ML estimates for known or invented materials (not simulated directly)

With ML-r²SCAN with hybrid band edges, we obtain for the InAs–amorphous Tm0.8Ti0.2O1.6 interface (remark: a learned potential made the glass; this method failed a lab check; 4f levels left out) a conduction-band offset ΔE_c (Tm0.8Ti0.2O1.6 relative to InAs) of 3.11 eV. With ML-r²SCAN with hybrid band edges, we obtain for the GaN–amorphous BYO3 interface (remark: a learned potential made the glass; this method failed a lab check) a conduction-band offset ΔE_c (BYO3 relative to GaN) of 2.71 eV.